Estimates, from a fitted model

# ML-estimated Debye temperature [K]; ML-estimated highest phonon frequency ω_max [cm⁻¹]
magnesium antimonide MgSb, 248 243
niobium tantalum titanium sulfide NbTaTiS, 349 419
LaCu0.776Au0.194Sb2, 232 167
MgB₂Ru, 588 727
YSi₃Pd, 403 392
titanium niobium aluminum germanide Ti₀.₈₆₂Nb₀.₂₃₈Al₀.₇₂Ge₀.₁₈, 506 419
TiNbTaP0.75N2.25, 568 618
scandium nitride Sc₃N₂ (#164), 607 532
SiNi2Co, 406 337
CoPt5, 264 204
tantalum rhenium boride TaReB, 433 567
CuIr2Te3.8S0.2, 159 256
Zr₂Ru intermetallic, 260 231
Nb₀.₂Mo₀.₈ intermetallic, 423 270
zirconium cobalt iron telluride ZrCo₀.₀₄₈Fe₀.₀₀₂Te₃ (#11), 184 220
chromium vanadium oxide CrV₃O₁₀, 406 1034